Machine-learning estimates, not calculations

tetragonal InBi (001)/cubic Ir (111) stack by ML-estimated r2SCAN+rVV10 → interface separation energy 2.31 J m-2
face-centered cubic Al (100)/hexagonal Tm (0001) stack by ML-estimated r2SCAN+rVV10 → interface separation energy 2.76 J m-2
P-62m Pd2Ge(11-21) on Pnnm OsSb2(010) by ML-estimated r2SCAN+rVV10 (remark: this method failed a lab check: work of separation) → interface separation energy 1.97 J m-2
orthorhombic YF3 (010)/cubic C (111) stack by ML-estimated r2SCAN+rVV10 → interface separation energy 0.27 J m-2